Predictions of a model fitted to DFT for known or invented materials

With ML-r²SCAN, we obtain for CoIn2La8 (space group C2/m) a ρλ along the worst axis of 37.6 ×10⁻¹⁶ Ω m².
Calculations on Co5Cu3Ni4Se16 (space group C2) with ML-r²SCAN yield a ρλ along the worst axis of 35.7 ×10⁻¹⁶ Ω m².
With ML-r²SCAN, we obtain for Ni2Pd3Pt5 (space group P4/mmm) a ρλ along the worst axis of 11.2 ×10⁻¹⁶ Ω m².
With ML-r²SCAN, we obtain for La4Ni2SGe4 (space group C2/m) a ρλ along the worst axis of 58 ×10⁻¹⁶ Ω m².
With ML-r²SCAN, we obtain for BaIn7Ir2 (space group I4/mmm) a ρλ along the worst axis of 22.3 ×10⁻¹⁶ Ω m².
With ML-r²SCAN, we obtain for Cu2Ga2Mg (space group Immm) a ρλ along the worst axis of 13.1 ×10⁻¹⁶ Ω m².
With ML-r²SCAN+rVV10, we obtain for CuK4Pu3Se8 (space group R-3m) a ρλ along the worst axis of 461 ×10⁻¹⁶ Ω m².
With ML-r²SCAN, we obtain for Ge3HfPd3Sc2 (space group Amm2) a ρλ along the worst axis of 27.5 ×10⁻¹⁶ Ω m².